Estimates for ideal, clean interfaces

Task: estimate the ML-r²SCAN+rVV10 result for tetragonal Zr2Ni (101) covered by cubic tantalum (100).
Answer: ideal work of separation (W_sep) 3.96 J m-2

Task: estimate the ML-r²SCAN+rVV10 result for I-42m Cu2ZnGeS4(110) on I-42d ZnGeP2(110).
Answer: ideal work of separation (W_sep) 0.88 J m-2

Task: estimate the ML-r²SCAN+rVV10 result for cubic BaMoO3 (110) covered by orthorhombic chrome carbide (101).
Answer: ideal work of separation (W_sep) 2.49 J m-2

Task: estimate the ML-r²SCAN+rVV10 result for Fm-3m Ag(110) on P63/mmc V2GaC(0001).
Answer: ideal work of separation (W_sep) 2.95 J m-2

Q: What does ML-r²SCAN+rVV10 give for F-43m SiGe(110) on Pm-3m LaAlO3(110)?
A: The ideal work of separation (W_sep) is 2.03 J m-2.

Q: What does ML-r²SCAN+rVV10 give for hexagonal Nb3Se4 (10-10) covered by tetragonal FeNi (100)?
A: The ideal work of separation (W_sep) is 2.1 J m-2.

Q: What does ML-r²SCAN+rVV10 give for tetragonal platinum manganese (110) covered by hexagonal rhenium (10-10)?
A: The ideal work of separation (W_sep) is 4.2 J m-2.

Task: estimate the ML-r²SCAN+rVV10 result for hexagonal titanium (10-10) covered by orthorhombic copper monotelluride (001).
Answer: ideal work of separation (W_sep) 2.29 J m-2

Task: estimate the ML-r²SCAN+rVV10 result for cubic indium antimonide (110) covered by tetragonal chromium dioxide (110) (remark: this method failed a lab check: work of separation).
Answer: ideal work of separation (W_sep) 1.35 J m-2

Q: What does ML-r²SCAN+rVV10 give for rhombohedral HgIn (11-20) covered by orthorhombic IrGe (001)?
A: The ideal work of separation (W_sep) is 1.89 J m-2.

Q: What does ML-r²SCAN+rVV10 give for rhombohedral RbSmO2 (10-14) covered by tetragonal molybdenum disilicide (110) (remark: this method failed a lab check: work of separation)?
A: The ideal work of separation (W_sep) is 0.96 J m-2.

Q: What does ML-r²SCAN+rVV10 give for Cmcm LaRh(111) on Pm-3m Ti3InN(110)?
A: The ideal work of separation (W_sep) is 3.1 J m-2.

Q: What does ML-r²SCAN+rVV10 give for P3121 IrGe4(10-11) on Pa-3 PdSb2(100)?
A: The ideal work of separation (W_sep) is 1.47 J m-2.

Q: What does ML-r²SCAN+rVV10 give for tetragonal V8N (110) covered by cubic TiTc (100)?
A: The ideal work of separation (W_sep) is 6.82 J m-2.

Q: What does ML-r²SCAN+rVV10 give for cubic titanium carbide (100) covered by hexagonal titanium monoselenide (10-10)?
A: The ideal work of separation (W_sep) is 0.94 J m-2.

Q: What does ML-r²SCAN+rVV10 give for orthorhombic strontium hydride (100) covered by tetragonal Ta5Ge3 (110) (remark: this method failed a lab check: work of separation)?
A: The ideal work of separation (W_sep) is 2.06 J m-2.

Q: What does ML-r²SCAN+rVV10 give for tetragonal hafnium dihydride (112) covered by cubic PrMg (110)?
A: The ideal work of separation (W_sep) is 2.02 J m-2.

Q: What does ML-r²SCAN+rVV10 give for orthorhombic Sr2SnS4 (010) covered by cubic lead sulfide (110)?
A: The ideal work of separation (W_sep) is 0.56 J m-2.

Q: What does ML-r²SCAN+rVV10 give for R32 Ni3Se2(10-11) on Fm-3m Co2MnGa(110)?
A: The ideal work of separation (W_sep) is 2.06 J m-2.

Q: What does ML-r²SCAN+rVV10 give for cubic rhodium silicide (100) covered by tetragonal hafnium dihydride (112)?
A: The ideal work of separation (W_sep) is 2.58 J m-2.

Task: estimate the ML-r²SCAN+rVV10 result for tetragonal Ta2Se (001) covered by cubic silver (110).
Answer: ideal work of separation (W_sep) 0.88 J m-2

Task: estimate the ML-r²SCAN+rVV10 result for cubic yttrium dihydride (111) covered by monoclinic niobium ditelluride (20-1).
Answer: ideal work of separation (W_sep) 1.5 J m-2

Q: What does ML-r²SCAN+rVV10 give for a film of silver (001) on lithium tantalate (11−20) (lithium niobate type) (remark: this method failed a lab check: a work of adhesion's change between two substrates)?
A: The separation work is 0.77 J m-2.

Task: estimate the ML-r²SCAN+rVV10 result for cubic zinc telluride (110) covered by orthorhombic nickel diantimonide (010) (remark: this method failed a lab check: work of separation).
Answer: ideal work of separation (W_sep) 0.44 J m-2